None of the values below was calculated or measured; each is a machine-learned estimate of what the named method would yield. Some random noise has been added.

For P on Sn's site next to interstitial Pd in rutile SnO2 (P42/mnm), the association energy for neutral defects (isolated defects minus complex) at the surrogate HSE06 level of theory is 2.3 eV.
With exchange and correlation described by surrogate r²SCAN, the interfacial segregation energy for C at a site normally held by Si at the junction of Zn and Si (001) (remark: an idealized interface) is -0.54 eV.
Modelling Al substituting for Si at the interface between a-Mg₀.₈Al₀.₂O₁.₁ and Si (001) (remark: an idealized interface; a learned potential made the glass) with surrogate r²SCAN, one finds that the segregation energy (negative when the best interface site is more stable than a site inside the semiconductor) is -1.08 eV.
For TiN (001) deposited over 2.5e14 N atoms per square centimetre on BaO-terminated BaTiO₃ (001) (remark: not checked against measurements), the work of separation (relaxed, with the impurity staying on whichever surface gives the lower energy) expected from surrogate r²SCAN is 0.6 J m⁻².
